## HfSi (P213), (302) surface
ML-DFT-r2SCAN results
work function φ: 4.02 eV

## (021) orthorhombic Sr3Ag2Ga3 surface (Cmcm, orthorhombic)
ML-DFT-r2SCAN results
work function φ: 2.47 eV

## Hf2B3Bi (Cmcm), (010) surface
ML-DFT-r2SCAN results
surface energy per unit area: 0.06 J m-2

## orthorhombic SrZrSeS2 (Pnma, orthorhombic), interstitial Na
an ML model of the study of a defect (r2SCAN+rVV10, against HSE06's band edges) results
remark: further charges may be stable
E_f(defect) at E_F = (E_V + E_C)/2 for the most favorable chemical potentials: 0.48 eV